According to ML-DD-RSH-CAM, an interstitial H atom in YCuO2 (space group P6_3/mmc) (remark: further charges may be stable) has a transition level below conduction band (+1/0) of 2.9 eV.

At the ML-r²SCAN+rVV10 with HSE06 band edges level, an interstitial H atom in silver indium diselenide (space group I-42d) (remark: further charges may be stable) shows a transition level below conduction band (+1/0) of 0.0 eV.

According to ML-r²SCAN with HSE06 band edges, F incorporated on the Se sublattice in silver bismuth selenide (space group R-3m) (remark: further charges may be stable) has a transition level below conduction band (+1/0) of 0.0 eV.

At the ML-DD-RSH-CAM level, an interstitial H atom in BiSbTe3 (space group R3m) (remark: further charges may be stable) shows a transition level below conduction band (+1/0) of 0.0 eV.